Estimated by a model fitted to DFT

Q: What does ML-predicted r2SCAN+rVV10 give for a film of Nb2Se (001) on SrHg (100)?
A: The ideal work of separation (W_sep) is 1.3 J m⁻².

Task: estimate the ML-predicted r2SCAN+rVV10 result for Pm-3m TiTc(100) on P4/nmm BiOBr(001) (remark: this method failed a lab check: work of separation).
Answer: ideal work of separation (W_sep) 0.7 J m⁻²

Task: estimate the ML-predicted r2SCAN+rVV10 result for P42/mnm RuO2(100) on Immm CsS(101) (remark: this method failed a lab check: work of separation).
Answer: ideal work of separation (W_sep) 0.5 J m⁻²

Task: estimate the ML-predicted r2SCAN+rVV10 result for a film of SrPd2 (110) on RhTe (10-10).
Answer: ideal work of separation (W_sep) 1.8 J m⁻²

Q: What does ML-predicted r2SCAN+rVV10 give for a film of TiB2 (10-11) on GaSb (110) (remark: this method failed a lab check: work of separation)?
A: The ideal work of separation (W_sep) is 1.6 J m⁻².

Task: estimate the ML-predicted r2SCAN+rVV10 result for a film of MgAu (110) on rhombohedral MoS2 (0001) (remark: this method failed a lab check: work of separation).
Answer: ideal work of separation (W_sep) 0.6 J m⁻²

Task: estimate the ML-predicted r2SCAN+rVV10 result for P-62m Pd2Ge(10-10) on Ibam Ba2ZnBi2(011) (remark: this method failed a lab check: work of separation).
Answer: ideal work of separation (W_sep) 1.8 J m⁻²

Task: estimate the ML-predicted r2SCAN+rVV10 result for Pcca BiGaO3(001) on R-3c NaNO3(10-11).
Answer: ideal work of separation (W_sep) 0.5 J m⁻²

Q: What does ML-predicted r2SCAN+rVV10 give for R-3m Y2C(0001) on P6/mmm LaGa2(0001)?
A: The ideal work of separation (W_sep) is 2.6 J m⁻².

Q: What does ML-predicted r2SCAN+rVV10 give for a film of WB2 (0001) on YB12 (111)?
A: The ideal work of separation (W_sep) is 8.7 J m⁻².

Q: What does ML-predicted r2SCAN+rVV10 give for Pm-3m Ni3Ge(110) on Pm-3m RuAl(110)?
A: The ideal work of separation (W_sep) is 4.7 J m⁻².

Task: estimate the ML-predicted r2SCAN+rVV10 result for a film of cubic CdSe (111)A on Na3P (10-10).
Answer: ideal work of separation (W_sep) 0.8 J m⁻²

Task: estimate the ML-predicted r2SCAN+rVV10 result for Pb(111) on WSi2(110) (molybdenum disilicide structure) (remark: this method has passed no lab check, and failed one on pairs that react).
Answer: separation work 1.5 J m⁻²

Task: estimate the ML-predicted r2SCAN+rVV10 result for a film of FePd (101) on B13C2 (01-15).
Answer: ideal work of separation (W_sep) 3.5 J m⁻²

Task: estimate the ML-predicted r2SCAN+rVV10 result for a film of Ag2ZnSnS4 (110) on Sr2ZnN2 (110).
Answer: ideal work of separation (W_sep) 1 J m⁻²

Q: What does ML-predicted r2SCAN+rVV10 give for a film of ZrW2 (111) on CdBr2 (0001) [4H polytype] (remark: this method failed a lab check: work of separation)?
A: The ideal work of separation (W_sep) is 1.4 J m⁻².